# Properties predicted by machine learning

Within ML-r²SCAN+rVV10, thallium(0001) on a calcium tungstate (001) substrate (remark: this method failed a lab check) is found to have a W_sep of 0.3 J/m².

Within ML-r²SCAN+rVV10, tin(100) on a diniobium carbide (0001) substrate (remark: this method failed a lab check) is found to have a W_sep of 3.3 J/m².